Machine-learning estimates, not calculations

quartz-type GeO2, Lu at the Ge position next to Al at the Ge position by estimated hybrid DFT (HSE06) (remark: shallow levels aren't counted) → (-/2-) level relative to the valence band maximum 3.17 eV
monoclinic ordered Hf0.5Zr0.5O2 (Pc, No. 7), vacancy on the Hf sublattice next to Na at the Zr position, an ordered alloy by ML-hybrid DFT (HSE06) → pairing energy ((Na_Zr–V_Hf)′′′′ formed from Na_Zr′′′ + V_Hf′, > 0 is attractive) 0.39 eV
C (Fd-3m), Al on C's site next to Ba on C's site by ML-estimated hybrid DFT (HSE06) (remark: shallow levels aren't counted) → (3+/2+) level relative to the valence band maximum 0.05 eV
trigonal SiO2 (P3221, No. 154), Fe_i diffusion, α-quartz, charge state +3 by ML-predicted hybrid DFT (HSE06) → migration barrier 0.22 eV